ML-r2SCAN meta-GGA predicts that Er3Fe4Ge2Ir6 (I4/mmm) has a θD of 299 K. ML-r2SCAN meta-GGA predicts that Mg7Be21AlBiO31 (Cm) has a θD of 882 K. ML-r2SCAN meta-GGA gives Dy3Ga3Fe5Ge2P2 (P2/m) a θD of 367 K. ML-r2SCAN meta-GGA predicts that ZnAu4As6 (C2/c) has a θD of 190 K. ML-r2SCAN meta-GGA predicts that Tb2Mn12P7 (P-6) has a θD of 463 K. ML-r2SCAN meta-GGA predicts that Cs3LaAu4 (P4/mmm) has a θD of 112 K. ML-r2SCAN meta-GGA predicts that Cs5LiAs2 (P63/mmc) has a θD of 115 K. ML-r2SCAN+U gives Pr3CoO6 (Cmc21) a θD of 377 K. ML-r2SCAN meta-GGA predicts that Ti3SiN4 (Pm-3m) has a θD of 798 K. ML-r2SCAN meta-GGA predicts that Ca2Mn2N5 (Pmm2) has a θD of 429 K. ML-r2SCAN meta-GGA predicts that Cd2HfO4 (C2/m) has a θD of 296 K. ML-r2SCAN meta-GGA gives Nb6PtZn (Pm-3) a θD of 373 K. ML-r2SCAN meta-GGA gives RbLiBaP2O7 (P2_1/c) a θD of 343 K. ML-r2SCAN meta-GGA gives Sr3AlV10Rh6 (P6/mmm) a θD of 336 K. ML-r2SCAN meta-GGA predicts that Al2In2Ga5S (Pm) has a θD of 234 K. ML-r2SCAN meta-GGA predicts that TiFeIrAl (R3) has a θD of 516 K. ML-r2SCAN meta-GGA predicts that Ga6Ag (I4/mmm) has a θD of 166 K. ML-r2SCAN meta-GGA gives SrCaGa2P2O2 (P2_1/c) a θD of 389 K. ML-r2SCAN meta-GGA gives SeCa2Ge4 (Immm) a θD of 301 K. ML-r2SCAN meta-GGA predicts that VRu3Si2 (P4/mmm) has a θD of 529 K. ML-r2SCAN meta-GGA predicts that Ba2PrSbO6 (P21/c) has a θD of 391 K. ML-r2SCAN meta-GGA predicts that CdB5O7F3 (P2_1) has a θD of 433 K. ML-r2SCAN meta-GGA gives Cu6IrPt12W2 (Cm) a θD of 306 K. ML-r2SCAN+U predicts that MgRu4O4(PO4)4 (P-1) has a θD of 539 K. ML-r2SCAN+U predicts that MgMn3TiO8 (Cm) has a θD of 571 K. ML-r2SCAN meta-GGA predicts that Y6Zn2In3Ga19Au9 (Cmcm) has a θD of 245 K. ML-r2SCAN meta-GGA gives CuGe4 (R-3m) a θD of 330 K. ML-r2SCAN meta-GGA predicts that Cd3MgS4 (P-43m) has a θD of 240 K. ML-r2SCAN+rVV10 predicts that NbGe4Se2S4 (P-3m1) has a θD of 242 K. ML-r2SCAN meta-GGA gives Sc2CoLaSn2 (P3m1) a θD of 311 K. ML-r2SCAN meta-GGA gives Zr6Ga7Si7Ir3Rh3 (I4/mmm) a θD of 416 K. ML-r2SCAN meta-GGA predicts that La2TaZn (P4/mmm) has a θD of 205 K.